Machine-learning estimates for materials that may not exist (not simulated directly)

ML-r2SCAN with HSE06's shift run on glassy Hf13.7Al10.5Si6Zr4.9O64.9 (remark: a learned potential made the glass; this method failed a lab check) finished: predicted Tauc gap = 5.60 eV
ML-r2SCAN run on Be2Ga2Co2Ni13 (P1) finished: formation energy = -0.15 eV/atom